Estimates, from a fitted model

compound | ML-estimated fundamental gap [electron volts]
IF: 2.18
CsTbSe2: 2.93
Rh₂Cs₆Se₃I₆Br₁₈: 1.63
Ta₂FeNO₅: 1.62
ScAg₂BS₄: 2.32
Ca₂SiAs₂S₇: 2.57
Cu₂.₈₈Be₀.₁₂Fe₂Si₃O₁₂ (space group Ia3̄d): 2.49
MnBa₂P₂: 0.90
ZnS₀.₉₇₆F₀.₀₂₄: 3.59
As0.98Sn0.02: 0.81
Cu₃Pr₂Se₆: 0.80
Ba3FeO4F: 2.52
AlCa₃K₃As₄: 1.53
TeMo₃S₇I₆: 1.27
InCsSi₂S₆: 3.19
Cd₀.₉₆₇₂Sb₀.₀₁₀₄As₀.₀₃₁₂Se₀.₉₉₁₂: 1.73
Ga2GePbS0.6Se5.4: 2.01
Sb₂S₁.₇₄Se₁.₂₆: 1.41
Mo₀.₅₄W₀.₄₆O₂: 0.89
Eu₁.₈₃Ta₁₄.₂₅Nb₀.₇₅O₃₂: 0.31
Cs₂Cd₀.₂₂Hg₅.₇₈S₇: 1.65
Ga₀.₂₄In₁.₇₆Se₃: 1.88
Ba₃La₂YTe₉Ga: 1.07
LaV₂GdO₈ (space group I4₁/amd): 3.56